CdZnTe₂(001) with a Hf₂Au overlayer
functional: ML-r2SCAN with HSE06 band edges
remark: this method failed a lab check
φBn: 0.6 eV

GaN(0001) with an Y₃Si₅ overlayer
functional: ML-r2SCAN with HSE06 band edges
remark: this method failed a lab check
φBn: 0.6 eV

4H-SiC(0001) with an IrSi overlayer
functional: ML-r2SCAN with HSE06 band edges
remark: this method failed a lab check
φBn: 1.9 eV

GaN(101̄0) with a WB overlayer
functional: ML-r2SCAN with HSE06 band edges
remark: this method failed a lab check
φBn: 0.9 eV

YIr on CdSe(10-10)
functional: ML-r2SCAN with HSE06 band edges
remark: this method failed a lab check
φBn: -0.3 eV

diamond(111) with a Cr₃Si overlayer
functional: ML-r2SCAN with HSE06 band edges
remark: this method failed a lab check
φBn: 4.0 eV

Pd5B2 on Si(001), with segregated P
functional: ML-r2SCAN with HSE06 band edges
remark: this method failed a lab check
φBn: 0.5 eV

AlN(0001) with a Pt₂Si overlayer
functional: ML-r2SCAN with HSE06 band edges
remark: this method failed a lab check
φBn: 3.0 eV

O-terminated diamond(111) with an Au₂Bi overlayer
functional: ML-r2SCAN with HSE06 band edges
remark: this method failed a lab check
φBn: 3.8 eV

GaSb(001) with a PtSn overlayer
functional: ML-r2SCAN with HSE06 band edges
remark: this method failed a lab check
φBn: 0.4 eV

NbPtSi on GaN(000-1)
functional: ML-r2SCAN with HSE06 band edges
remark: this method failed a lab check
φBn: 0.7 eV

InGaAs₂(110) with a V₂AlC overlayer
functional: ML-r2SCAN with HSE06 band edges
remark: this method failed a lab check
φBn: -0.3 eV

H-terminated diamond(001) with a Zr₂Rh overlayer
functional: ML-r2SCAN with HSE06 band edges
remark: this method failed a lab check
φBn: 4.1 eV

4H-SiC(0001) with a PtGe₂ overlayer
functional: ML-r2SCAN with HSE06 band edges
remark: this method failed a lab check
φBn: 1.6 eV

Au2Ga on diamond(110)
functional: ML-r2SCAN with HSE06 band edges
remark: this method failed a lab check
φBn: 4.1 eV

FeB4 on AlGaN2(0001)
functional: ML-r2SCAN with HSE06 band edges
remark: this method failed a lab check
φBn: 1.7 eV

CdSe(101̄0) with a Zr₅Ge₃ overlayer
functional: ML-r2SCAN with HSE06 band edges
remark: this method failed a lab check
φBn: -0.3 eV

InGaP₂(110) with a Hf₂Si overlayer
functional: ML-r2SCAN with HSE06 band edges
remark: this method failed a lab check
φBn: 0.7 eV

VIr3 on AlGaN2(000-1)
functional: ML-r2SCAN with HSE06 band edges
remark: this method failed a lab check
φBn: 2.1 eV

Si(001) with an IrGa overlayer
functional: ML-r2SCAN with HSE06 band edges
remark: this method failed a lab check
φBn: 0.6 eV

CdSe(101̄0) with a Rh₂Sn overlayer
functional: ML-r2SCAN with HSE06 band edges
remark: this method failed a lab check
φBn: 0.1 eV

β-Ga₂O₃(100) with a LaPt₅ overlayer
functional: ML-r2SCAN with HSE06 band edges
remark: this method failed a lab check
φBn: 0.5 eV

4H-SiC(0001) with a PdSb overlayer
functional: ML-r2SCAN with HSE06 band edges
remark: this method failed a lab check
φBn: 1.4 eV

ZnS(001) with a Nb₃Rh overlayer
functional: ML-r2SCAN with HSE06 band edges
remark: this method failed a lab check
φBn: 1.1 eV